Predictions of a model fitted to DFT.

| Formula | Functional | Remark | Barrier height ΦBp [eV] |
|---|---|---|---|
| monoclinic Ta6S(10-1)/cubic Cu3TaSe4(110) stack | ML-r2SCAN+rVV10 with HSE06 band edges | this method failed a lab check | 1.39 |
| P-6m2 WN(10-12) on P43212 ZnP2(001) | ML-r2SCAN+rVV10 with HSE06 band edges | this method failed a lab check | 1.25 |
| cubic RuAl(110)/cubic BaSnO3(100) stack | ML-r2SCAN+rVV10 with HSE06 band edges | this method failed a lab check | 2.89 |
| α-Ga(100)/trigonal BaSb2O6(11-20) stack | ML-r2SCAN+rVV10 with HSE06 band edges | this method failed a lab check | 4.07 |
| D0a Cu3Al(100)/monoclinic InNbO4(010) stack | ML-r2SCAN+rVV10 with HSE06 band edges | this method failed a lab check | 3.80 |
| Fd-3m LaNi2(111) on Fm-3m CaF2(111), fit 4 | ML-r2SCAN+rVV10 with HSE06 band edges | this method failed a lab check | 7.44 |
| hexagonal Mo2GaC(0001)/hexagonal CdS(10-10) stack | ML-r2SCAN+rVV10 with HSE06 band edges | this method failed a lab check | 2.10 |
| hexagonal Re(10-10)/Cd2GeV4(100) (Pnma) stack, lattice match 2 | ML-r2SCAN+rVV10 with HSE06 band edges | this method failed a lab check | 0.71 |